ML-r2SCAN gives Ba2LaF8 (Immm) a L* (CIELAB colour) of 29.6.

ML-r2SCAN gives Mg₃AgZn₂ (Cmmm, No. 65) a L* (CIELAB colour) of 94.1.

ML-r2SCAN gives Sc₄IrGe₈ (Pmm2, No. 25) a L* (CIELAB colour) of 77.8.

ML-r2SCAN gives Sr₃Sb₂Ag₄ (P4̄2m, No. 111) a L* (CIELAB colour) of 72.9.

ML-r2SCAN gives Ca₂Pt₅Si₂ (P4/mmm, No. 123) a L* (CIELAB colour) of 83.8.

ML-r2SCAN predicts that Sr2Li4Ca3Zr7Sb2 (P-3m1) has a L* (CIELAB colour) of 76.2.

ML-r2SCAN predicts that Pd₅Ag₆Ge (Immm, No. 71) has a L* (CIELAB colour) of 82.0.

ML-r2SCAN predicts that ZnInGe₂Au₄ (I4̄m2, No. 119) has a L* (CIELAB colour) of 89.0.

ML-r2SCAN predicts that La₃TiP₅ (P6₃/mcm, No. 193) has a L* (CIELAB colour) of 72.9.

ML-r2SCAN gives CaHf2SnSc (P4mm) a L* (CIELAB colour) of 75.9.

ML-r2SCAN predicts that VIrCu (Imm2, No. 44) has a L* (CIELAB colour) of 82.0.

ML-r2SCAN gives Lu₂RhAuN (P4/mmm, No. 123) a L* (CIELAB colour) of 75.0.

ML-r2SCAN gives CsPtGe (P6₃/mmc, No. 194) a L* (CIELAB colour) of 71.0.

ML-r2SCAN predicts that Zr₄InN₂ (R3̄m, No. 166) has a L* (CIELAB colour) of 77.7.

ML-r2SCAN predicts that YZrAlC (P4/nmm, No. 129) has a L* (CIELAB colour) of 74.8.

ML-r2SCAN gives MgPt6Zn5 (Cmmm) a L* (CIELAB colour) of 79.1.

ML-r2SCAN predicts that Ti₂ZnIn (P222₁, No. 17) has a L* (CIELAB colour) of 76.2.

ML-r2SCAN predicts that Li₂AlZn (Imm2, No. 44) has a L* (CIELAB colour) of 78.8.

ML-r2SCAN gives AgAu₂Ti₂ (C2/m, No. 12) a L* (CIELAB colour) of 77.9.

ML-r2SCAN predicts that As9Pd4Rh3Se5 (Cmcm) has a L* (CIELAB colour) of 76.9.

ML-r2SCAN predicts that Au₃Cu₂Ga (I4̄, No. 82) has a L* (CIELAB colour) of 85.5.

ML-r2SCAN gives Sr₃PtIn₃Ge₂ (P6̄2m, No. 189) a L* (CIELAB colour) of 79.9.

ML-r2SCAN gives ScCr₂B₆ (P6/mmm, No. 191) a L* (CIELAB colour) of 75.7.

ML-r2SCAN+rVV10 predicts that K₂ScUSe₄ (P2/m, No. 10) has a L* (CIELAB colour) of 46.3.